Machine-learning estimates, not calculations

When manganese in an interstitial position complexed with an oxygen vacancy in sinoite (Si<sub>2</sub>N<sub>2</sub>O) is calculated with ML-predicted HSE06, the E<sub>bind</sub> (> 0 is attractive) for Fermi level at the conduction band minimum is 1.35 eV.
When platinum substituting for silicon complexed with phosphorus substituting for silicon in 4H-SiC is calculated with ML-predicted HSE06, the E<sub>bind</sub> (> 0 is attractive) for Fermi level in the middle of the gap is 0.54 eV.